Surrogate-model predictions

ML-r2SCAN gives the (10-10) surface of Ga$_{16}$Hf$_{6}$LaLiSi$_{8}$ (P-6m2) a surface energy σ of 1.0 J/m². ML-r2SCAN predicts that AgPtSc$_{2}$Zn$_{16}$ (R-3m) has a bare plasma frequency ω$_{pl}$ of 4.0 eV. ML-r2SCAN+rVV10 gives Pb$_{6}$Ra$_{4}$S$_{20}$Si$_{5}$ (P2) an effective mass of electrons of 0.8 mₑ. ML-r2SCAN+rVV10 predicts that Rb$_{2}$S$_{5}$Sn$_{2}$ (C2/c) has a bulk modulus of 26 GPa. ML-r2SCAN+rVV10 predicts that K3SnSb3 (Cm) has a ΔH$_{f}$ of -0.5 eV per atom. ML-r2SCAN predicts that the (100) surface of Al2TeO4 (Ama2) has an ionization potential of 6.1 eV. ML-r2SCAN+rVV10 with HSE06 band edges predicts that the hexagonal NbSe$_{2}$(0001)/cubic CdSe(110) contact (remark: this method failed a lab check) has a Schottky barrier Φ$_{n}$ of 0.8 eV. ML-r2SCAN predicts that AmBa$_{2}$O$_{6}$Si (Fm-3m) has an effective hole mass of 2.3 mₑ.